In place of calculations or measurements, all entries below give a machine-learned model's estimate of what the named method would yield. Some random noise has been added.

For a complex of an interstitial Fe atom and substitutional La (Fe_i–La_Ge) in α-Ge, the pair binding energy for neutral defects (> 0 is attractive) expected from ML-estimated HSE06 hybrid DFT is 2.2 eV.
Estimated binding energy (positive if they attract) (between neutral defects) for Pd on Si's site next to Ta on Si's site in diamond cubic Si (Fd-3m) (ML-estimated HSE06 hybrid DFT): 2.05 eV.
For a single Sc interstitial held at a dopant-vacancy complex of composition Al4V in diamond cubic elemental silicon (Fd3̄m, #227), ML-estimated HSE06 hybrid DFT gives the trap binding energy (last interstitial only, all species neutral, positive if trapped) as 1.31 eV.
With the ML-estimated HSE06 hybrid DFT functional, the Eb (energy released on pairing) for neutral pair from neutral constituents for Hf incorporated on the Si sublattice paired with Sb incorporated on the Si sublattice (HfSi–SbSi) in zinc-blende Si₀.₅Ge₀.₅ (F-43m, no. 216, an ordered alloy) works out to 0.1 eV.
Our ML-estimated HSE06 hybrid DFT estimate of the E_bind (neutral defects, energy released on pairing) for a pair made of C at an interstitial site and a Cu dopant on a Ge site in zincblende SiGe (modeled as an ordered alloy) is 2.24 eV.
Note on the complex formed by Sc replacing Ge and La replacing Ge in zinc blende SiGe (F4̄3m, atomically ordered alloy): pairing energy for neutral pair from neutral constituents (positive = bound) with ML-estimated HSE06 hybrid DFT is 1.5 eV.
The predicted E<sub>b</sub> for neutral pair from neutral constituents (positive if bound) for a substitutional vanadium impurity at the Si site next to a substitutional Y impurity at the Ge site in zinc-blende SiGe (F-43m, No. 216, atomically ordered alloy), using ML-estimated HSE06 hybrid DFT, is about 3.2 eV.
With exchange and correlation described by ML-estimated HSE06 hybrid DFT, the interstitial trapping energy (energy before capture minus energy after, neutral charge states throughout) for an extra C atom between lattice sites trapped by a single GaV defect in diamond cubic Si is 6.01 eV.
This section concerns the (Fe_{i} + Ru_{Ge}) complex in α-germanium, whose association energy (neutral defects, > 0 is attractive) in ML-estimated HSE06 hybrid DFT is 1.13 eV.
As for Au on Ge's site next to interstitial Fe in diamond-cubic Ge (Fd-3m), the binding energy (positive if they attract) (between neutral defects) with ML-estimated HSE06 hybrid DFT comes out at 1.4 eV.
If you need the binding energy (isolated defects minus complex) for neutral pair from neutral constituents for the Al-B pair (Al_Si–B_i) in zinc-blende Si0.5Ge0.5 (an ordered alloy), ML-estimated HSE06 hybrid DFT gives 1.7 eV.
ML-estimated HSE06 hybrid DFT puts the total binding energy for the Zn2Ge2V cluster in diamond cubic elemental silicon (Fd-3m, cubic) (remark: all defects neutral) at 4.5 eV.
As for a lithium–silver defect pair (Li_Ge–Ag_Si) in zinc-blende GeSi (an ordered alloy), the pairing energy (positive = bound) for neutral pair from neutral constituents with ML-estimated HSE06 hybrid DFT comes out at 1.6 eV.
For the Ga–Co complex (Ga_Si–Co_i) in diamond cubic Si, the Eb for neutral defects (positive if bound) at the ML-estimated HSE06 hybrid DFT level of theory is 1.5 eV.
The ML-estimated HSE06 hybrid DFT functional places the stepwise interstitial binding energy for the S interstitial attached to the As2V cluster in diamond cubic Si (Fd-3m) (remark: all defects neutral) at 3.6 eV.
For Mo on Si's site next to Ru on Si's site in diamond cubic Si (Fd-3m), the binding energy of the complex for neutral defects (> 0 is attractive) expected from ML-estimated HSE06 hybrid DFT is 1.04 eV.
